Q: What does ML-r2SCAN give for Y4GePSe2 (P2/m)?
A: The square root of the mean-square Fermi velocity is 7.75 ×10⁵ m/s.

Q: What does ML-r2SCAN give for SrNiSn (P21/c, #14)?
A: The square root of the mean-square Fermi velocity is 3.58 ×10⁵ m/s.

Q: What does ML-r2SCAN give for CaPdAs (P63/mmc)?
A: The square root of the mean-square Fermi velocity is 5.68 ×10⁵ m/s.

Q: What does ML-r2SCAN give for Sr6In5Ga (Cmmm, #65)?
A: The square root of the mean-square Fermi velocity is 8.1 ×10⁵ m/s.

Q: What does ML-r²SCAN+rVV10 give for Ta10H4AuN2S8 (Pnnm, #58)?
A: The square root of the mean-square Fermi velocity is 3.62 ×10⁵ m/s.

Q: What does ML-r2SCAN give for Tc5Co2 (R-3m, #166)?
A: The square root of the mean-square Fermi velocity is 3.42 ×10⁵ m/s.

Task: estimate the ML-r2SCAN result for SrPd3Ge (Imma).
Answer: square root of the mean-square Fermi velocity 5.15 ×10⁵ m/s

Task: estimate the ML-r2SCAN result for Ag3Zn3Al (C2/m, #12).
Answer: square root of the mean-square Fermi velocity 11.5 ×10⁵ m/s

Q: What does ML-r2SCAN give for BaEr3In3Pt3Rh4 (Cc)?
A: The square root of the mean-square Fermi velocity is 3.68 ×10⁵ m/s.

Q: What does ML-r2SCAN give for In2Pd (R3m)?
A: The square root of the mean-square Fermi velocity is 10.8 ×10⁵ m/s.

Q: What does ML-r²SCAN+rVV10 give for AgHf2Se4 (C2/c)?
A: The square root of the mean-square Fermi velocity is 4.44 ×10⁵ m/s.

Task: estimate the ML-r2SCAN result for SrRu5Pt6 (Immm, #71).
Answer: square root of the mean-square Fermi velocity 2.91 ×10⁵ m/s

Task: estimate the ML-r2SCAN result for Pr5WN6 (C2/m).
Answer: square root of the mean-square Fermi velocity 4.32 ×10⁵ m/s

Q: What does ML-r2SCAN give for Mg3Rh2AuGa3 (P-62m, #189)?
A: The square root of the mean-square Fermi velocity is 6.12 ×10⁵ m/s.

Q: What does ML-r2SCAN give for La2ScPt3Si4 (P-4m2, #115)?
A: The square root of the mean-square Fermi velocity is 5.08 ×10⁵ m/s.

Q: What does ML-r2SCAN give for PrHf3Sc14Al6 (P63/mmc, #194)?
A: The square root of the mean-square Fermi velocity is 1.64 ×10⁵ m/s.

Q: What does ML-r2SCAN give for InNiCuAl2 (P4/nmm, #129)?
A: The square root of the mean-square Fermi velocity is 8.8 ×10⁵ m/s.

Task: estimate the ML-r2SCAN result for Ga11Sn (P2/m).
Answer: square root of the mean-square Fermi velocity 12.5 ×10⁵ m/s

Task: estimate the ML-r2SCAN result for LaIn2Al (P4/mmm, #123).
Answer: square root of the mean-square Fermi velocity 8.0 ×10⁵ m/s

Task: estimate the ML-r2SCAN result for Al3AgAu12 (P4/mmm, #123).
Answer: square root of the mean-square Fermi velocity 10.2 ×10⁵ m/s

Task: estimate the ML-r2SCAN result for Ca2IrFeAl4 (Amm2, #38).
Answer: square root of the mean-square Fermi velocity 3.90 ×10⁵ m/s

Task: estimate the ML-r2SCAN result for Co2AuAl (Fmmm, #69).
Answer: square root of the mean-square Fermi velocity 5.84 ×10⁵ m/s

Q: What does ML-r2SCAN give for Ca2ZrSi3 (P4/mmm)?
A: The square root of the mean-square Fermi velocity is 4.80 ×10⁵ m/s.

Task: estimate the ML-r2SCAN result for Hf4InFe4Sn3Rh4 (I-4m2, #119).
Answer: square root of the mean-square Fermi velocity 3.19 ×10⁵ m/s